Machine-learning estimates, not calculations

Crystal; Method; Remark; Result
rhombohedral Sr3V2O8(0001) covered by cubic PaAs(100); estimated r2SCAN+rVV10; this method failed a lab check: work of separation; work of separation per unit area 0.87 J/m2
hexagonal PtSn(10-10) covered by orthorhombic IrSi(101); estimated r2SCAN+rVV10; -; work of separation per unit area 2.17 J/m2
hexagonal Tm(10-10) covered by tetragonal MoO2(101); estimated r2SCAN+rVV10; -; work of separation per unit area 4.48 J/m2
tetragonal NbGa3(101) covered by tetragonal Mo5Si3(100); estimated r2SCAN+rVV10; -; work of separation per unit area 3.7 J/m2
trigonal Co2AlSi2(0001) covered by orthorhombic MoGe2(100); estimated r2SCAN+rVV10; -; work of separation per unit area 2.8 J/m2
interface between La(111) and W2C(111); estimated r2SCAN+rVV10; this method has passed no lab check, and failed one on pairs that react; interface separation energy 3.03 J/m2
Pnma SrNbO3(010) on P4/mmm FePt(100); estimated r2SCAN+rVV10; -; work of separation per unit area 3.67 J/m2
tetragonal Nb3Si2(100) covered by cubic PrHg(100); estimated r2SCAN+rVV10; -; work of separation per unit area 2.97 J/m2
interface between Pb(111) and layered boron nitride-structured BN(0001); estimated r2SCAN+rVV10; this method failed its lab check; interface separation energy 0.32 J/m2
cubic TlCl(100) covered by cubic LiTl(100); estimated r2SCAN+rVV10; this method failed a lab check: work of separation; work of separation per unit area 0.48 J/m2
cubic YIr2(110) covered by hexagonal Ti2AlC(0001); estimated r2SCAN+rVV10; -; work of separation per unit area 4.87 J/m2
I4/mmm Pa(101) on P6/mmm YCu5(10-10); estimated r2SCAN+rVV10; -; work of separation per unit area 3.68 J/m2
hexagonal Lu(10-11) covered by orthorhombic Ni2Si(001); estimated r2SCAN+rVV10; -; work of separation per unit area 4.08 J/m2
W(110) on LiYF4(101) (scheelite structure); estimated r2SCAN+rVV10; this method failed a lab check: a work of adhesion's change between two substrates; interface separation energy 0.58 J/m2
hexagonal YSF(0001) covered by hexagonal PdTe(10-10); estimated r2SCAN+rVV10; this method failed a lab check: work of separation; work of separation per unit area 0.27 J/m2
R-3m PtCoO2(01-12) on Pm-3m HoTl(110); estimated r2SCAN+rVV10; -; work of separation per unit area 3.14 J/m2